Surrogate-model predictions

surrogate r²SCAN+rVV10 predicts that I41/amd Sn(100) on P2/c MgWO4(010) (remark: this method failed a lab check: work of separation) has a work of separation of 0.3 J/m².

surrogate r²SCAN+rVV10 predicts that Pnma PtSi(100) on I4/mmm In(101) has a work of separation of 1.9 J/m².

surrogate r²SCAN+rVV10 predicts that a hexagonal Hf5Ge3(10-10)/perovskite GdScO3(100) junction (remark: this method failed a lab check: work of separation) has a work of separation of 2.7 J/m².

surrogate r²SCAN+rVV10 gives a cubic BP(100)/ε-GaSe(0001) junction a work of separation of 0.3 J/m².

surrogate r²SCAN+rVV10 gives a tetragonal SrS2(001)/cubic TiPtSn(100) junction a work of separation of 2.7 J/m².

surrogate r²SCAN+rVV10 gives a hexagonal TaSi2(10-11)/cubic ScPt(111) junction a work of separation of 3.4 J/m².

surrogate r²SCAN+rVV10 gives Ca(001) deposited on NaF(110) (remark: this method failed a lab check: a work of adhesion's change between two substrates) a work of separation of 0.7 J/m².

surrogate r²SCAN+rVV10 gives Sn(100) deposited on MgF2(100) (remark: this method failed a lab check: a work of adhesion's change between two substrates) a work of separation of 0.3 J/m².

surrogate r²SCAN+rVV10 gives a WC-type MoP(0001)/zircon-type HfSiO4(101) junction (remark: this method failed a lab check: work of separation) a work of separation of 1.8 J/m².

surrogate r²SCAN+rVV10 predicts that a cubic CoAl(110)/orthorhombic CaTiO3(001) junction (remark: this method failed a lab check: work of separation) has a work of separation of 1.2 J/m².

surrogate r²SCAN+rVV10 predicts that Cmcm HfGe2(010) on P4/mmm FePt(001) has a work of separation of 4.5 J/m².

surrogate r²SCAN+rVV10 gives a hexagonal GaN(10-10)/tetragonal BaHI(001) junction a work of separation of 0.3 J/m².

surrogate r²SCAN+rVV10 predicts that a cubic LaRh2(111)/cubic GaN(111)A junction (remark: this method failed a lab check: work of separation) has a work of separation of 3 J/m².

surrogate r²SCAN+rVV10 predicts that Ba(110) deposited on LaAlO3(10−10) (remark: this method failed a lab check: a work of adhesion's change between two substrates) has a work of separation of 0.9 J/m².

surrogate r²SCAN+rVV10 gives Fm-3m Co2FeAl(111) on F-43m AlP(111)B (remark: this method failed a lab check: work of separation) a work of separation of 3.1 J/m².

surrogate r²SCAN+rVV10 gives a cubic FeRh(100)/hexagonal Y5Ge3(10-10) junction a work of separation of 3.1 J/m².

surrogate r²SCAN+rVV10 predicts that a cubic Ir(100)/tetragonal SrS2(112) junction (remark: this method failed a lab check: work of separation) has a work of separation of 2.6 J/m².

surrogate r²SCAN+rVV10 gives a cubic Mo3Ga(100)/cubic LaTe(100) junction a work of separation of 2 J/m².

surrogate r²SCAN+rVV10 predicts that a γ′-Cu3Al(001)/monoclinic TaTe2(20-1) junction has a work of separation of 1 J/m².

surrogate r²SCAN+rVV10 predicts that I41/amd WB(001) on I41md TaAs(103) has a work of separation of 2.3 J/m².

surrogate r²SCAN+rVV10 gives a cubic PtSn2(111)/cubic ScAs(100) junction a work of separation of 0.9 J/m².

surrogate r²SCAN+rVV10 predicts that a rhombohedral CdCN2(01-12)/α-Cr2O3(01-12) junction has a work of separation of 1 J/m².

surrogate r²SCAN+rVV10 gives a tetragonal Hf3Te2(001)/tetragonal PtS(110) junction (remark: this method failed a lab check: work of separation) a work of separation of 0.6 J/m².

surrogate r²SCAN+rVV10 gives a cubic VN(100)/rhombohedral Pt2Te3(0001) junction a work of separation of 0.7 J/m².